Surrogate-model predictions

Formula & Symmetry & Case & Method & Remark & Result \\
\hline
2H-WSe2 & P63/mmc & one Al atom in place of a host W atom directly beside a single Cu atom replacing W & ML-HSE06 & shallow levels aren't counted & ε(-1/-2) above the valence band maximum 0.68 eV \\
InP & F-43m & Cl hopping via vacancies, zinc-blende, on P's site, paired with a vacancy of P, charge +1 & estimated r2SCAN & - & migration barrier 2.22 eV \\
BN & - & I_N bound to a nearest-neighbour N vacancy [+1], hexagonal & ML-r2SCAN & - & energy barrier for diffusion (excluding formation) 5.68 eV \\
β-Si3N4 & - & C on N's site next to Zn on Si's site & ML-HSE06 & shallow levels aren't counted & -1/-2 charge-state transition energy above the VBM 2.85 eV \\
BAs & F-43m & Pd migration by the interstitial mechanism, zinc-blende, charge 0 & surrogate r2SCAN & - & hopping barrier for long-range diffusion 1.08 eV \\
tungstenite (WS2) & P63/mmc & Ag on W's site next to Ta on W's site & ML-HSE06 & shallow levels aren't counted & transition level above valence band (0/-1) 0.19 eV \\
wurtzite BeO & - & complex of Ca substituting for Be and a single H interstitial at nearest-neighbour separation & ML-estimated HSE06 & shallow levels aren't counted & ε(-1/-3) − E_V 9.51 eV \\
alpha-GaN & - & complex of a fluorine-for-nitrogen substitution and vanadium at an interstitial site & estimated DFT-HSE06 & - & E_bind (positive if bound) for F_{N}× + vanadiumᵢ× -> (F_{N}-vanadiumᵢ)× 1.13 eV \\
HfZrO4 & Pc & migration of interstitial tantalum, ordered ferroelectric, charge 0 & surrogate r2SCAN & - & rate-limiting migration barrier 2 eV \\
α-quartz SiO2 & - & Sr_Si substitution beside an Al_Si substitution & surrogate HSE06 & shallow levels aren't counted & (-1/-2) level measured from the valence band maximum 3.59 eV \\
SiC & - & Ru(i) [+4], 3C & surrogate r2SCAN & - & activation energy for migration 3.42 eV \\
diamond & - & nearest-neighbour pair of the Na interstitial and the Cr_i defect & ML-HSE06 & shallow levels aren't counted & +2/+1 thermodynamic level (from VBM) 2.57 eV \\
zircon (ZrSiO4) & - & oxygen vacancy beside a hafnium atom occupying a silicon site & ML-HSE06 & shallow levels aren't counted & ε(0/-1) referenced to the valence band edge 5.42 eV \\
tetragonal SrTiO3 & - & first-neighbour pair formed by Ba occupying one Sr site and the Al-on-Ti substitution & ML-predicted HSE06 & shallow levels aren't counted & position of the +1/-1 level above the VBM 0.43 eV \\
AlAs & - & interstitial Re atoms in charge state 0, zinc-blende & ML-estimated HSE06 & - & long-range migration barrier 1.41 eV \\
rock-salt MgO & - & Sn_Mg-H_i complex & surrogate HSE06 & - & association energy for Sn_Mg(+2) + H_i(+1) → Sn_Mg–H_i(+3) -0.87 eV \\